Y₅Ge₃ (P6₃/mcm, hexagonal), single Ge ↔ Y site swap, charge: 0 by ML-r2SCAN meta-GGA => site-exchange energy for two neighboring atoms 5.59 eV
Cr₂AlCl₃O₃ (Pm, monoclinic) by ML-r²SCAN+U+rVV10 and HSE06 => ε(0) 6.26
Au₃Fe₄Si (P4/mmm, tetragonal), (104) face by ML-r2SCAN meta-GGA => surface formation energy 1.32 J/m2
CuIrTi₂Ge₂ (I4̄2d, tetragonal) by ML-HSE06 hybrid DFT => electronic dielectric constant 18.8
TiNiO₃ (Pna2₁, orthorhombic), (100) face by ML-r²SCAN+U => surface formation energy 1.37 J/m2
crystalline NbN on amorphous SiO2 by ML-r2SCAN meta-GGA (remark: a learned potential made the glass; this method failed a lab check) => EWF 3.53 eV
Sr2Ca6HfO16 (P63/m), (21-30) surface, from the bulk band edges by ML-HSE06 hybrid DFT => ionization potential (IP) 5.00 eV
Fm3̄m RbI(100)/Pnma LaRhO₃(110) heterostructure by ML-r²SCAN+rVV10 with HSE06 band edges => valence band step from the substrate to the film -1.47 eV
ThSmN₂ (R3̄m, rhombohedral) by ML-r²SCAN+rVV10 (remark: 4f levels left out) => estimated bandgap energy 0.00 eV
Mg₈AgLu₂LiS₁₂ (F222, orthorhombic), single Li ↔ Mg site swap, charge: 0 by ML-r2SCAN meta-GGA => site-exchange energy for two neighboring atoms 0.12 eV
GaAuSiO₅ (P2₁/c, monoclinic) by ML-r²SCAN, averaged at 300 K, over all directions => direction-averaged hole mass 3.8 m₀
TcDyNa₂O₆ (C2/c, monoclinic), single Dy ↔ Na site swap, charge: 0 by ML-r2SCAN meta-GGA => site-exchange energy for two neighboring atoms 1.03 eV